Please note that all values here are machine-learned estimates of the indicated method's results, not actual calculations or measurements. Some random noise has been added.

Checked the ML-predicted r²SCAN interface segregation energy for interstitial zirconium at the silicon(001) face beneath a layer of a-La₂O₃ (remark: an idealized interface; a learned potential made the glass) and got -0.47 eV.
With ML-predicted HSE06, the E_bind (neutral defects, positive = bound) for a substitutional sulfur atom next to a substitutional vanadium atom in Si (silicon) is 1.8 eV.
The short answer is that the ML-predicted HSE06 pairing energy (positive if bound) for neutral pair from neutral constituents for a complex of W replacing Ge and Sr replacing Si (WGe–SrSi) in zincblende Si0.5Ge0.5 (ordered alloy structure) is 1.8 eV.
Note on the platinum–chlorine complex (Pt(i)–Cl(i)) in diamond cubic Si (Fd-3m): E_bind (neutral defects, energy cost of separating the pair) with ML-predicted HSE06 is 0.5 eV.
